Crystal; Symmetry; Case; Method; Result
Pb30NiFeO32; P4/mmm; -; ML-r2SCAN+U; enthalpy of formation -1.24 eV/atom
RbCdZn2(AuO3)2F; P-31c; -; ML-r2SCAN meta-GGA; effective mass of holes 2.15 m₀
Ti3P; I-4; phosphorus–titanium anti-site defect pair, charge: 0; ML-r2SCAN meta-GGA; antisite pair formation energy (nearby sites) 3.36 eV
La3Y13; Amm2; (010) face; ML-r2SCAN meta-GGA; E_surf 0.97 J m-2